# Values estimated by a neural network for possibly hypothetical materials (not first-principles results)

* GaLiSe2O8 (space group Cm): ML-HSE06 estimated lowest direct bandgap 4.89 eV
* C3H9Cl2CuNO2 (space group P2_1/c): ML-r2SCAN+rVV10 estimated lowest direct bandgap 1.40 eV
* Sb16S17 (space group P1): ML-HSE06 estimated lowest direct bandgap 1.35 eV
* Ta3ScN6 (space group Pmn2_1): ML-HSE06 estimated lowest direct bandgap 1.63 eV
* CuCa4O5 (space group Pmmn): ML-r2SCAN estimated lowest direct bandgap 1.35 eV
* TiPtBa2O6 (space group Fm-3m): ML-HSE06 estimated lowest direct bandgap 2.59 eV
* GaSr3N3 (space group P6_3/m): ML-HSE06 estimated lowest direct bandgap 1.56 eV
* BaSrNiTeO6 (space group R3): ML-HSE06 estimated lowest direct bandgap 4.00 eV
* MoTa3K3Cs2Br15 (space group Imm2): ML-r2SCAN+rVV10 estimated lowest direct bandgap 0.76 eV
* ordered Ba0.5Ca0.5SnTe3 (space group P2_1/c): ML-r2SCAN+rVV10 estimated lowest direct bandgap 0.85 eV
* CsKIr2O8 (space group P1): ML-HSE06 estimated lowest direct bandgap 1.74 eV
* PtFe2O5 (space group C2/c): ML-HSE06 estimated lowest direct bandgap 2.50 eV
* GaMgSbS (space group Pmn2_1): ML-HSE06 estimated lowest direct bandgap 1.74 eV
* DyCu3S3 (space group R-3): ML-r2SCAN (remark: 4f levels left out) estimated lowest direct bandgap 1.72 eV
* C16H12CoN8 (space group P-1): ML-r2SCAN+rVV10 estimated lowest direct bandgap 1.51 eV
* Al2In2TeSe3I4 (space group P1): ML-HSE06 estimated lowest direct bandgap 2.73 eV
* SnCoF6 (space group R-3): ML-r2SCAN estimated lowest direct bandgap 2.14 eV
* Sr2WO5 (space group Pna21): ML-r2SCAN+U estimated lowest direct bandgap 3.61 eV
* IrAc2LiO6 (space group R-3): ML-HSE06 estimated lowest direct bandgap 1.27 eV
* CrThSnO6 (space group P42nm): ML-r2SCAN+U+rVV10 estimated lowest direct bandgap 0.77 eV
* NbMgO3 (space group Cmcm): ML-r2SCAN estimated lowest direct bandgap 0.88 eV
* MoAc6Sr4O16 (space group I-43m): ML-HSE06 estimated lowest direct bandgap 3.64 eV
* Sr2LaLuO6 (space group C2/m): ML-GW (G0W0@r2SCAN) estimated lowest direct bandgap 5.20 eV
* Cr3Cd2O8 (space group P6_3mc): ML-r2SCAN+U estimated lowest direct bandgap 0.70 eV